Rough figures, taken from calculations and perturbed at random

wurtzite gallium(III) nitride, defect pair of cadmium incorporated on the gallium sublattice and germanium incorporated on the gallium sublattice (Cd$_\text{Ga}$–Ge$_\text{Ga}$) by approximate HSE06 hybrid DFT => association energy (Cd$_\text{Ga}$′ + Ge$_\text{Ga}^{•}$ -> (Cd$_\text{Ga}$-Ge$_\text{Ga}$)$^{×}$, positive = bound) 0.46 eV
diamond-cubic germanium (Fd$\bar{3}$m, cubic), defect pair of carbon on a lattice site and an interstitial hydrogen atom (C$_\text{Ge}$–H$_\text{i}$) by approximate HSE06 hybrid DFT => association energy (Fermi level in the middle of the gap, positive = bound) 1.08 eV